Estimates from a network trained on simulations for possibly hypothetical materials

We ran ML-HSEsol on Nd24BiIn7S48 (Cm) (remark: 4f levels left out) and found that its estimated band gap E_g is 2.51 eV.
We ran ML-HSE06 on a learned potential's paths on O migration by the vacancy mechanism in CaC2O2N2 (R3c) (charge: -2, path: the easiest) and found that its migration energy barrier is 0.81 eV.